BaSrAg2Te2F2 [P4mm], La substituting for Ba (La_{Ba}), under the most favorable growth conditions for the defect / ML-r2SCAN with HSE06 band edges (remark: further charges may be stable) / formation energy for EF in the middle of the band gap: 0.69 eV
Nb3SBr7 [P3m1], Se substituting for Br (Se_{Br}), under the most favorable growth conditions for the defect / ML-r2SCAN+rVV10 with HSE06 band edges (remark: further charges may be stable) / formation energy for EF in the middle of the band gap: 0.49 eV
hafnon (hafnium silicate), Cl substituting for O (Cl_{O}), under the most favorable growth conditions for the defect / ML-r2SCAN with HSE06 band edges (remark: further charges may be stable) / formation energy for EF in the middle of the band gap: 2.55 eV
AgInTeSe [Cc], antisite Ag on the In sublattice (Ag_{In}), under the most favorable growth conditions for the defect / ML-r2SCAN+rVV10 with HSE06 band edges (remark: further charges may be stable) / formation energy for EF in the middle of the band gap: 1.13 eV
SiSeS [Cmmm], Ge substituting for Si (Ge_{Si}), under the most favorable growth conditions for the defect / ML-r2SCAN+rVV10 with HSE06 band edges (remark: further charges may be stable) / formation energy for EF in the middle of the band gap: 0.19 eV
CuSbP2Se6 [R-3], Cr on Cu's site, in the growth that favours it most / ML-r2SCAN+rVV10 with HSE06 band edges (remark: further charges may be stable) / formation energy for EF in the middle of the band gap: 1.23 eV
BaB2Se4 [Cccm], Tl substituting for B (Tl_{B}), under the most favorable growth conditions for the defect / ML-r2SCAN+rVV10 with HSE06 band edges (remark: further charges may be stable) / formation energy for EF in the middle of the band gap: 1.45 eV
Ge3SnO8 [P2], S interstitial (S_{i}) / an ML model of the study of a defect (r2SCAN, against HSE06's band edges) (remark: further charges may be stable) / mid-gap defect formation energy in the most favourable chemical-potential limit: 3.04 eV
In3AlAs4 [P-43m], Y substituting for In (Y_{In}), under the most favorable growth conditions for the defect / ML-r2SCAN+rVV10 with HSE06 band edges (remark: further charges may be stable) / formation energy for EF in the middle of the band gap: 1.71 eV
Li2WSe4 [I-42m], antisite W on the Se sublattice (W_{Se}), under the most favorable growth conditions for the defect / ML-r2SCAN+rVV10 with HSE06 band edges (remark: further charges may be stable) / formation energy for EF in the middle of the band gap: 6.21 eV
Ge2Si5As [P-3m1], As-site vacancy (V_{As}), under the most favorable growth conditions for the defect / ML-r2SCAN with HSE06 band edges (remark: further charges may be stable) / formation energy for EF in the middle of the band gap: 2.47 eV
CaLaAsSe [R3m], Mg on La's site, in the growth that favours it most / ML-r2SCAN+rVV10 with HSE06 band edges (remark: further charges may be stable) / formation energy for EF in the middle of the band gap: 1.10 eV
SrAgP3O9 [P212121], interstitial Sr, in the growth that favours it most / ML-r2SCAN with HSE06 band edges (remark: further charges may be stable) / formation energy for EF in the middle of the band gap: 4.32 eV
IrSb2 [P21/c], H interstitial (H_{i}), under the most favorable growth conditions for the defect / ML-r2SCAN with HSE06 band edges (remark: further charges may be stable) / formation energy for EF in the middle of the band gap: 1.38 eV
LiSrAs [P-6m2], interstitial Au / an ML model of the study of a defect (r2SCAN+rVV10, against HSE06's band edges) (remark: further charges may be stable) / mid-gap defect formation energy in the most favourable chemical-potential limit: 2.04 eV